Ti0.91Sr0.09O1.91 glass was studied in ML-r2SCAN meta-GGA (remark: a learned potential made the glass), where its predicted band gap Eg including band-tail states equals 2.84 eV. amorphous Y55Al40Si5 oxide was studied in ML-HSE06 hybrid DFT (remark: a learned potential made the glass), where its predicted band gap Eg including band-tail states equals 5.18 eV. Within ML-HSE06 hybrid DFT, amorphous Si83La9Y8 oxide (remark: a learned potential made the glass) is found to have a predicted band gap Eg including band-tail states of 5.94 eV. Within ML-HSE06 hybrid DFT, Si0.62Al0.23Sr0.15O1.74 glass (remark: a learned potential made the glass) is found to have a predicted band gap Eg including band-tail states of 5.59 eV. Within ML-HSE06 hybrid DFT, aluminum silicon oxynitride glass (Si/(Al+Si) = 0.45, N/(N+O) = 0.39) (remark: a learned potential made the glass) is found to have a predicted band gap Eg including band-tail states of 4.26 eV. Within ML-r2SCAN+D3, Ge0.22As0.14Se0.26S0.38 glass (remark: a learned potential made the glass) is found to have a predicted band gap excluding tail states of 2.05 eV. Within ML-r2SCAN meta-GGA, amorphous Si89Sc11 oxynitride with 28% N (remark: a learned potential made the glass) is found to have a predicted band gap Eg including band-tail states of 3.30 eV. Within ML-r2SCAN meta-GGA, La0.68Si0.16Al0.16O1.58 glass (remark: a learned potential made the glass) is found to have a predicted band gap Eg including band-tail states of 4.15 eV. Within ML-HSE06 hybrid DFT, amorphous Sn18As25Al19Se38 (remark: a learned potential made the glass) is found to have a predicted band gap excluding tail states of 1.99 eV. Within ML-HSE06 hybrid DFT, titanium strontium oxynitride glass (Sr/(Ti+Sr) = 0.39, N/(N+O) = 0.32) (remark: a learned potential made the glass) is found to have a predicted band gap Eg including band-tail states of 3.35 eV. Within ML-r2SCAN meta-GGA, Si0.6Ta0.3Sc0.1O2.1 glass (remark: a learned potential made the glass) is found to have a predicted band gap Eg including band-tail states of 3.99 eV. Within ML-HSE06 hybrid DFT, amorphous Ti88Si12 oxynitride with 39% N (remark: a learned potential made the glass) is found to have a predicted band gap Eg including band-tail states of 2.70 eV. Within ML-r2SCAN+D3, amorphous Sn23Si8S25Se44 (remark: a learned potential made the glass) is found to have a predicted band gap excluding tail states of 1.48 eV. Within ML-HSE06 hybrid DFT, Ge0.14As0.21Sb0.16Te0.36Se0.13 glass (remark: a learned potential made the glass) is found to have a predicted band gap excluding tail states of 1.45 eV. As0.77Se0.03S0.2 glass was studied in ML-HSE06 hybrid DFT (remark: a learned potential made the glass), where its predicted band gap excluding tail states equals 1.86 eV. Within ML-r2SCAN meta-GGA, Al0.5Y0.37Si0.13O1.56 glass (remark: a learned potential made the glass) is found to have a predicted band gap Eg including band-tail states of 4.36 eV. Al0.4La0.3Si0.3O1.65 glass was studied in ML-HSE06 hybrid DFT (remark: a learned potential made the glass), where its predicted band gap Eg including band-tail states equals 5.56 eV. silicon titanium scandium oxynitride glass (Ti/(Si+Ti+Sc) = 0.27, Sc/(Si+Ti+Sc) = 0.12, N/(N+O) = 0.34) was studied in ML-HSE06 hybrid DFT (remark: a learned potential made the glass), where its predicted band gap Eg including band-tail states equals 3.15 eV. Within ML-r2SCAN+D3, Ga0.14Ge0.25S0.61 glass (remark: a learned potential made the glass) is found to have a predicted band gap excluding tail states of 2.19 eV. Within ML-r2SCAN+D3, Ga0.32As0.14Sb0.08S0.46 glass (remark: a learned potential made the glass) is found to have a predicted band gap excluding tail states of 1.83 eV. Within ML-r2SCAN meta-GGA, amorphous Ta51Si24Y14Ti11 oxynitride with 31% N (remark: a learned potential made the glass) is found to have a predicted band gap Eg including band-tail states of 2.48 eV. Within ML-r2SCAN meta-GGA, amorphous Si58Y34Ti8 oxynitride with 37% N (remark: a learned potential made the glass) is found to have a predicted band gap Eg including band-tail states of 2.46 eV. Ge0.38Si0.12As0.14Se0.36 glass was studied in ML-r2SCAN+D3 (remark: a learned potential made the glass), where its predicted band gap excluding tail states equals 1.37 eV. Within ML-r2SCAN+D3, amorphous Ge23Sb20Ga36Se21 (remark: a learned potential made the glass) is found to have a predicted band gap excluding tail states of 1.36 eV. amorphous Si50Al37La13 oxynitride with 35% N was studied in ML-HSE06 hybrid DFT (remark: a learned potential made the glass), where its predicted band gap Eg including band-tail states equals 4.29 eV. Within ML-r2SCAN meta-GGA, aluminum silicon oxynitride glass (Si/(Al+Si) = 0.44, N/(N+O) = 0.07) (remark: a learned potential made the glass) is found to have a predicted band gap Eg including band-tail states of 3.89 eV. Within ML-HSE06 hybrid DFT, Ga0.19Si0.25Se0.09S0.47 glass (remark: a learned potential made the glass) is found to have a predicted band gap excluding tail states of 2.83 eV. Ga0.63Al0.23Sc0.14O1.5 glass was studied in ML-HSE06 hybrid DFT (remark: a learned potential made the glass), where its predicted band gap Eg including band-tail states equals 4.51 eV. Within ML-HSE06 hybrid DFT, Ta0.62Sr0.3La0.08O1.97 glass (remark: a learned potential made the glass) is found to have a predicted band gap Eg including band-tail states of 4.91 eV. Within ML-r2SCAN+D3, Ga0.15Sb0.07Te0.68Se0.1 glass (remark: a learned potential made the glass) is found to have a predicted band gap excluding tail states of 0.96 eV. Te0.19S0.81 glass was studied in ML-r2SCAN+D3 (remark: a learned potential made the glass), where its predicted band gap excluding tail states equals 1.65 eV. Within ML-r2SCAN+D3, As0.14Se0.49S0.37 glass (remark: a learned potential made the glass) is found to have a predicted band gap excluding tail states of 1.84 eV.